## Zr2Zn3 (space group Fdd2)
ML-DFT-r2SCAN results
single-crystal elastic constant C44: 61.2 GPa

## Sc8Ga2Ge (space group C2/m)
ML-DFT-r2SCAN results
single-crystal elastic constant C44: 48.0 GPa

## Al3Ir2NiSc2Zr (space group Amm2)
ML-DFT-r2SCAN results
single-crystal elastic constant C44: 56.3 GPa

## MgPdRhZn (space group F-43m)
ML-DFT-r2SCAN results
single-crystal elastic constant C44: 89.7 GPa

## Fe3Mn17 (space group P2/c)
ML-DFT-r2SCAN results
single-crystal elastic constant C44: 63.7 GPa

## CuDyPbSe3 (space group Pnma)
ML-DFT-r2SCAN results
single-crystal elastic constant C44: 22.4 GPa

## Zn2SiP4 (space group Pnma)
ML-DFT-r2SCAN results
single-crystal elastic constant C44: 43.9 GPa

## NaErSe2 (space group R-3m)
ML-DFT-r2SCAN results
single-crystal elastic constant C44: 27.4 GPa

## Ag2Ba2Zr3 (space group C2/m)
ML-DFT-r2SCAN results
single-crystal elastic constant C44: 20.6 GPa

## Al3CoRu2 (space group P4/mmm)
ML-DFT-r2SCAN results
single-crystal elastic constant C44: 136.8 GPa

## Mg2SiSnAsP3 (space group C2)
ML-DFT-r2SCAN results
single-crystal elastic constant C44: 41.5 GPa

## In8Se3 (space group C2/m)
ML-DFT-r2SCAN results
single-crystal elastic constant C44: 18.3 GPa

## AuCa3Ge2In3 (space group P-62m)
ML-DFT-r2SCAN results
single-crystal elastic constant C44: 47.9 GPa

## Ni6Sb2Zn (space group C2)
ML-DFT-r2SCAN results
single-crystal elastic constant C44: 60.2 GPa

## Ba7Bi3Nb3O30Sr7 (space group P1)
ML-DFT-r2SCAN results
single-crystal elastic constant C44: 46.9 GPa

## Cu5SbZn4 (space group P4/mmm)
ML-DFT-r2SCAN results
single-crystal elastic constant C44: 49.7 GPa

## Al2Cu4Pd7Sb2 (space group I23)
ML-DFT-r2SCAN results
single-crystal elastic constant C44: 50.9 GPa

## Mg2Pt3Ru (space group P4/mmm)
ML-DFT-r2SCAN results
single-crystal elastic constant C44: 114.2 GPa

## CaO6P2 (space group P212121)
ML-DFT-r2SCAN results
single-crystal elastic constant C44: 29.4 GPa

## Na3Ni2RuO6 (space group C2/m)
ML-DFT-r2SCAN results
single-crystal elastic constant C44: 66.2 GPa

## BCa3N3 (space group Pm)
ML-DFT-r2SCAN results
single-crystal elastic constant C44: 24.1 GPa

## Mn8Te (space group I4/mmm)
ML-DFT-r2SCAN results
single-crystal elastic constant C44: 57.5 GPa

## Se5SiY5 (space group C2/m)
ML-DFT-r2SCAN results
single-crystal elastic constant C44: 33.9 GPa

## AgY2SeS3 (space group R-3m)
ML-r2SCAN+rVV10 results
single-crystal elastic constant C44: 8.6 GPa